Machine-learning estimates, not calculations

estimated hybrid DFT (HSE06) predicts that Se on O's site next to a vacancy of Hf in HfO2 (Pca21) (remark: shallow levels aren't counted) has an ε(4+/2+) − Ev of 1.53 eV.

estimated hybrid DFT (HSE06) gives a F_C-C_i pair in 4H-silicon carbide (remark: shallow levels aren't counted) an ε(0/-) − Ev of 2.63 eV.

estimated hybrid DFT (HSE06) predicts that a C_Al-Ge_Al pair in w-aluminum nitride (remark: shallow levels aren't counted) has an ε(0/2-) − Ev of 4.4 eV.